# Estimates from a network trained on simulations for possibly hypothetical materials (not simulated directly)

## Ga2MgO4 in P-3m1, trigonal
ML-r2SCAN meta-GGA results
static dielectric constant: 8.6

## In0.4375Ga0.5625As0.8125P0.1875/SiGe (25% Ge), (110) orientation, at the in-plane lattice constant of Si
ML-HSE06 with spin–orbit coupling results
remark: this method failed a lab check
electron barrier from the first layer into the second: 0.05 eV

## Rh2SrO4 in Pnma, orthorhombic
ML-r2SCAN meta-GGA results
mean electron effective mass: 1.25 electron masses

## CaPt2Sn in P63/mmc
ML-r2SCAN meta-GGA results
estimated band gap: 0.00 eV

## Ba7S4O19 in C2/m, monoclinic
ML-r2SCAN meta-GGA results
mean electron effective mass: 0.79 electron masses

## Zn4PtRh5 in P4/mmm, tetragonal
ML-r2SCAN meta-GGA results
shear modulus: 79 GPa

## InAs0.625P0.375/CdSe on GaAs0.5625P0.4375(001)
ML-HSE06 with spin–orbit coupling results
remark: this method failed a lab check
electron barrier from the first layer into the second: -0.18 eV

## BaMnVP2O8F2 in P-1, triclinic, T = 300 K
ML-r2SCAN+U results
isotopically pure lattice thermal conductivity: 2.44 W/(m K)